Within ML-HSE06 with spin-orbit coupling where it matters, over all directions, NpAg$_5$Bi$_5$S$_{12}$ [P$\bar{6}$2m] is found to have an effective mass of electrons of 4 m_0.

Mg replacing Ga in ordered Ga$_{0.25}$Al$_{0.75}$As [P$\bar{4}$3m] was studied in ML-HSE06 (remark: further charges may be stable), where its (-/0) CTL above the VBM equals 0.1 eV.

Within ML-DD-RSH-CAM, Zn on Cu's site in Cu2ZnSnS4 [Pc] (remark: further charges may be stable) is found to have a (0/+) CTL above the VBM of 1.9 eV.

Within an ML model of a dielectric-dependent hybrid + spin-orbit coupling, the β-Al$_{0.5}$In$_{0.25}$Ga$_{1.25}$O$_3$/β-(Al$_{0.75}$Ga$_{0.25}$)$_2$O$_3$ interface, pseudomorphic on β-Ga$_2$O$_3$(010) (remark: this method failed a lab check) is found to have a valence band offset (β-Al$_{0.5}$In$_{0.25}$Ga$_{1.25}$O$_3$ relative to β-Al$_{1.5}$Ga$_{0.5}$O$_3$) of 0.2 eV.

a copper gallium diselenide (110)/TbHg(111) junction was studied in ML-r²SCAN+rVV10 (remark: this method failed a lab check), where its interfacial work of separation equals 2.0 J/m².

Within ML-r2SCAN, calcium magnesium diphosphate (CaMgP$_2$O$_7$) [P$\bar{1}$] is found to have a static dielectric constant κ of 9.

Rb$_2$BaNb$_2$O$_7$ [I4/mmm] was studied in ML-r2SCAN, where its effective mass of electrons equals 0.5 m_0.

a-Co-H (4 at.% H, balance Co, ρ = 3.186 g/cm³) was studied in ML-r²SCAN+rVV10 (remark: a learned potential made the glass), where its modulus of elasticity in tension equals 304 GPa.

Sb on the Bi site in Bi$_3$Ir$_8$Sb$_5$Se$_6$S$_2$ [R3] (optimal growth conditions for forming the defect) was studied in ML-r²SCAN with HSE06 band edges (remark: further charges may be stable), where its formation energy with the Fermi level at midgap equals 0.0 eV.

the Ca$_{0.5}$Pb$_{0.5}$TiO$_3$/lead zirconate interface, pseudomorphic on PbGeO$_3$(001) was studied in an ML model of a dielectric-dependent hybrid + spin-orbit coupling (remark: this method failed a lab check), where its conduction band offset (PbZrO$_3$ relative to Ca$_{0.5}$Pb$_{0.5}$TiO$_3$) equals 0.5 eV.

Cu$_2$TiV$_3$(PO$_4$)$_6$ [P3] was studied in ML-r²SCAN+U, where its plasma frequency ω$_p$ equals 0.3 eV.

tantalum diarsenide (20$\bar{1}$)/rhombohedral gallium oxide (0001) was studied in ML-r²SCAN+rVV10 with HSE06 band edges (remark: this method failed a lab check), where its Schottky barrier height for electrons equals 1.8 eV.

Within ML-PBEsol, the (100) surface plane of rock salt neodymium monosulfide is found to have a surface energy of 0.7 J/m².

GaSiO$_3$ [P$\bar{3}$1m] was studied in ML-PBEsol, where its compression modulus equals 152 GPa.

lanthanum(001) deposited on rock salt-type potassium bromide (110) was studied in ML-r²SCAN+rVV10 (remark: this method failed a lab check), where its interfacial work of separation equals 0.5 J/m².

C$_{14}$H$_{10}$FeN$_6$O$_4$ [Cc] was studied in ML-r²SCAN+rVV10, where its effective mass of electrons equals 8 m_0.

Within ML-HSE06 + spin-orbit coupling, AlAs0.5625Sb0.4375/In0.625Ga0.375As on AlP0.5Sb0.5(001) (remark: this method failed a lab check) is found to have a conduction band offset (In$_{0.625}$Ga$_{0.375}$As relative to AlAs$_{0.5625}$Sb$_{0.4375}$) of -0.8 eV.

The (311) surface plane of Hg$_2$NpO$_4$ [C2/c] was studied in ML-r²SCAN+rVV10, where its surface energy equals 0.6 J/m².

Within ML-r²SCAN+rVV10 with HSE06 band edges, P63/mmc C(0001) on Pn-3m SiC2N4(100) (remark: this method failed a lab check) is found to have a Schottky barrier height for electrons of 2.0 eV.

NiCaAlF$_7$ [P2$_1$3] was studied in ML-HSE06, where its predicted E$_g$ equals 6.7 eV.

La$_4$Ti$_{12}$Fe$_2$W$_2$O$_{39}$ [P2$_1$/c] was studied in ML-r2SCAN, where its static dielectric constant κ equals 56.

Within ML-r²SCAN with HSE06 band edges, interstitial H in Y$_6$CdTcSi$_8$O$_{28}$ [P1] (remark: further charges may be stable) is found to have a (-/0) CTL above the VBM of 3.3 eV.

Within ML-RPBE, the (10-1) surface of Bi2InTe4I [C2/m] is found to have a RPBE adsorption energy of C of 4.6 eV.

Within ML-r2SCAN, Ti$_6$Ru$_5$Ga [Immm] is found to have an intrinsic resistivity at 300 K of 26 μΩ-cm.

Within ML-r²SCAN on a learned potential's paths, N vacancy hopping in Ge$_2$N [Pbcn] (path: the easiest) is found to have an activation barrier for hopping of 1.5 eV.

Zn replacing Pb in Rb$_3$Na$_2$PbF$_9$ [P$\bar{3}$m1] (optimal growth conditions for forming the defect) was studied in ML-r²SCAN with HSE06 band edges (remark: further charges may be stable), where its formation energy with the Fermi level at midgap equals 1.2 eV.

Within ML-r2SCAN, Ac$_2$(CN$_2$)Se$_2$ [P$\bar{1}$] (temperature: 300) is found to have a r2SCAN-BTE orientationally averaged lattice thermal conductivity at room temperature in the isotopically pure limit of 3.2 W/(m K).

Within ML-r²SCANh, Rb2KAg3As2 [R-3m] (remark: without LO-TO splitting) is found to have a highest Γ-point phonon frequency of 234 1/cm.

Within ML-r2SCAN, a neutral vacant Te site in BiCu$_2$Te$_2$ [C2/c] (Te-rich) is found to have a defect formation energy of 1.6 eV.

Within ML-r2SCAN, the (100) surface plane of chromium disilicide (CrSi$_2$) [Cmce] (from the bulk band edges) is found to have an E$_{vac}$ − E$_{VBM}$ of 4.3 eV.

Within ML-r2SCAN, Pr$_2$Cd [Pmmn] (remark: 4f levels left out) is found to have a predicted E$_g$ of 0.0 eV.

Nb$_3$Ga$_6$AgPd$_3$O$_{23}$ [Cm] (evaluated at temperature T = 300 K) was studied in ML-r2SCAN, where its lattice thermal conductivity without isotope scattering equals 4 W/(m K).